Surrogate-model predictions

crystal  symmetry  case  theory  result
c-In2O3  -  Sn-on-In substitution paired with a Ga-on-O substitution (Sn(In)–Ga(O))  ML-HSE06  binding energy (positive if they attract) (Fermi level at the host's own trapped hole's level) -1.59 eV
zinc-blende Si0.5Ge0.5  -  Cr interstitial paired with a P-on-Si substitution (Cr(i)–P(Si)), ordered alloy structure  ML-HSE06  binding energy (positive if they attract) (P_Si(+1) + Cr_i(0) → P_Si–Cr_i(+1)) 0.23 eV
rutile SnO2  P42/mnm, No. 136  vanadium interstitial paired with a Ca-on-Sn substitution  ML-estimated HSE06  binding energy (positive if they attract) (Fermi level at mid-gap) 3.39 eV
2H-MoS2  P63/mmc, No. 194  O interstitial paired with a Hf-on-Mo substitution (O(i)–Hf(Mo))  ML-estimated HSE06  binding energy (positive if they attract) (between neutral defects) 0.48 eV